Estimates, from a fitted model

For each compound: ML-estimated bandgap [electron volts]; ML-estimated modulus of rigidity [GPa]; ML-estimated bulk modulus K [GPa]
Na₃CoEu₅O₁₀ | 2.65, 47.4, 105
BaRb2SiSe4 | 3.19, 10.6, 21.4
Sm0.4Bi1.6S3 | 0.88, 24.8, 49.3
Mo0.17W0.83S2 | 2.09, 42.6, 57
Ge₀.₇₅Si₀.₂₅O₂ | 5.74, 36.4, 55
Tl₃CoBGeS₆ | 1.87, 13.6, 31.6
YCsS₂ | 3.89, 27.7, 46.1
Ca2Ta0.8V0.2N3 | 2.58, 53, 97
KNa₃O₂ | 3.46, 25.1, 45.7
Pd₀.₉₇Ni₀.₀₃Se | 0.31, 26.2, 104
K₀.₈Rb₀.₂Br | 6.93, 7.4, 14.8
monoclinic CeKGeSe₄ [No. 4] | 2.05, 12.3, 23.1
Co24Br12 [P21/c] | 1.46, 18.6, 40.8
Rb0.02K2.98AsS3 | 2.95, 8.6, 17.6
Ca₂H₃Cl | 3.39, 31.8, 44.3
Sc₂Cs₂S₇Sb₂ | 2.00, 16.6, 30.8
Dy₄TiS₄O₄ | 0.96, 49.4, 101
TmLi₃Sb₂ | 0.51, 34.6, 45.3
Zn₂Ba₂As₃ | 0.56, 29.7, 48.3
Br₆Pb₄S | 2.76, 9.8, 23.3
Na₀.₄Rb₀.₆AgSnSe₃ | 1.63, 11.1, 23.8
RbCdCl₂.₈F₀.₂ | 5.17, 13.6, 29.3
Cd₃Nd₂K₈Te₄S₆ | 2.53, 13.6, 25.5
V₀.₇Sb₀.₃S₂ | 0.81, 22.4, 41.0
Al₀.₂₄Ga₀.₇₆P | 2.34, 53, 87
cubic Al₀.₇₆In₀.₂₄As [No. 216] | 2.10, 38.7, 71
RuPr₂MgO₆ | 0.72, 66, 153
Cs4Ge(HfSe3)4 | 1.47, 14.2, 24.1
K₂Cr₀.₉₆Mo₀.₀₄O₄ | 2.83, 12.3, 27.6
tetragonal CdCsP [No. 129] | 1.06, 16.8, 25.0
Sb2S0.22Se2.78 | 1.16, 14.1, 29.4
CdBrCl | 5.03, 10.6, 21.9